| Compound | Symmetry | Method | Optical dielectric constant (real part, 633 nm) |
|---|---|---|---|
| Ga₅Ni₅Pd₂Pt₃Rh₅ | I4̄m2 | ML-r2SCAN meta-GGA | -6.2 |
| La6AgAu5 | Immm | ML-r2SCAN meta-GGA | -4.8 |
| CrRh₃ | Pm3̄m | ML-r2SCAN meta-GGA | -19.9 |
| TiCo7 | P-6m2 | ML-r2SCAN meta-GGA | -3.5 |
| BaAgAuIn | R3m | ML-r2SCAN meta-GGA | -7.5 |
| LaZn5Ca3 | Cmcm | ML-r2SCAN meta-GGA | -11.4 |
| Ca₄Al₃O₁₀ | I4/mmm | ML-r2SCAN meta-GGA | 0.6 |
| NiIr₂In₃ | P4/mmm | ML-r2SCAN meta-GGA | -1.6 |
| Hf6N5O | C2/m | ML-r2SCAN meta-GGA | -19.9 |
| La₂CuAs | Cmcm | ML-r2SCAN+rVV10 | 3.8 |
| Ba₂PdAu₃Ge₄ | P3̄m1 | ML-r2SCAN meta-GGA | -4.5 |
| Pt₃Si₂ | R3̄c | ML-r2SCAN meta-GGA | 0.0 |
| Sc₁₈Co₂PSe₃S₁₁ | Pmmm | ML-r2SCAN meta-GGA | -0.7 |
| Ba5MgNi6 | Immm | ML-r2SCAN meta-GGA | 0.3 |
| Sr₂Pd₄AuAs₃ | P4̄m2 | ML-r2SCAN meta-GGA | -2.6 |
| MgHfNi₂ | Fm3̄m | ML-r2SCAN meta-GGA | 1.4 |
| Lu₄PdAg₃ | Pmm2 | ML-r2SCAN meta-GGA | -8.5 |
| Zn₄CoSi | F4̄3m | ML-r2SCAN meta-GGA | 8.9 |
| Nb₂PtSb | P4/mmm | ML-r2SCAN meta-GGA | 0.5 |
| OPdPt2Si2 | P-3m1 | ML-r2SCAN meta-GGA | -2.8 |
| MgZr₄Sc₂Ag₂Au₃ | Pm | ML-r2SCAN meta-GGA | -1.9 |
| RuIrO₅ | Cc | ML-r2SCAN meta-GGA | 0.0 |
| ScTi2Al3 | Cmmm | ML-r2SCAN meta-GGA | 0.9 |
| CaYZrGa | F4̄3m | ML-r2SCAN meta-GGA | -1.2 |